Compound & Functional & Interface energy E$_{int}$ [J/m^2] \\
\hline
Re on Si(111), with segregated Ag & ML-DFT-r2SCAN & 1.03 \\
WB contact to Si(111), with segregated Ga & ML-DFT-r2SCAN & 1.49 \\
RhTe contact to AlGaN$_{2}$(0001) & ML-DFT-r2SCAN & 1.45 \\
ErPt3 on CdTe(110) & ML-DFT-r2SCAN & 0.62 \\
Rh$_{3}$Se$_{8}$ contact to CdZnTe$_{2}$(110) & ML-DFT-r2SCAN & 0.58 \\
Ta$_{2}$Ni contact to Ga$_{2}$AsSb(110) & ML-DFT-r2SCAN & 0.78 \\
V$_{3}$Ir contact to BeTe(110) & ML-DFT-r2SCAN & 1.61 \\
PtAl2 on ZnSe(001) & ML-DFT-r2SCAN & 0.85 \\
CuZn contact to 6H-SiC(000-1) & ML-DFT-r2SCAN & 1.94 \\
Nb$_{5}$Si$_{3}$ contact to c-BN(110) & ML-DFT-r2SCAN & 3.99 \\
Pt$_{7}$Cu contact to In$_{2}$AsP(110) & ML-DFT-r2SCAN & -0.28 \\
MoPt$_{2}$Si$_{3}$ contact to Si(100), with segregated Ca & ML-DFT-r2SCAN & 0.44 \\
YB$_{12}$ contact to InP(110) & ML-DFT-r2SCAN & 1.63 \\
VGe2 on InGaP2(110) & ML-DFT-r2SCAN & 0.98 \\
NiSb contact to SiGe(110) & ML-DFT-r2SCAN & 0.69 \\
YC$_{2}$ contact to ZnTe(110) & ML-DFT-r2SCAN & -0.42 \\
ZrSi2 on ZnSe(110) & ML-DFT-r2SCAN & 0.16 \\
Cr$_{3}$Ga contact to Si(100), with segregated Sn & ML-DFT-r2SCAN & 1.41 \\
CaAl$_{2}$ contact to SiGe(100) & ML-DFT-r2SCAN & 0.37 \\
RhO$_{2}$ contact to H-terminated diamond(100) & ML-DFT-r2SCAN & 1.33 \\
NbGe2 on ZnS(001) & ML-DFT-r2SCAN & 1.14 \\
IrSn$_{2}$ contact to diamond(111) & ML-DFT-r2SCAN & 3.90 \\
NbB$_{2}$ contact to β-Ga$_{2}$O$_{3}$(001) & ML-DFT-r2SCAN & 1.58 \\
Pt$_{2}$Sn$_{3}$ contact to 3C-SiC(100) & ML-DFT-r2SCAN & 1.12 \\
Zr$_{3}$Au contact to InAlAs$_{2}$(001) & ML-DFT-r2SCAN & -0.36 \\
Ru$_{2}$Si contact to ZnSe(001) & ML-DFT-r2SCAN & 1.41 \\
NiAs contact to GaN(10-10) & ML-DFT-r2SCAN & 1.63 \\
TiNi$_{3}$ contact to ZnSe(110) & ML-DFT-r2SCAN & 1.26 \\
Zr3Au on 3C-SiC(001) & ML-DFT-r2SCAN & 1.40 \\
VPd$_{3}$ contact to AlN(10-10) & ML-DFT-r2SCAN & 2.06 \\
Hf2Ga3 on InAlAs2(110) & ML-DFT-r2SCAN & 0.84 \\
PdIn contact to β-Ga$_{2}$O$_{3}$(001) & ML-DFT-r2SCAN & 1.38 \\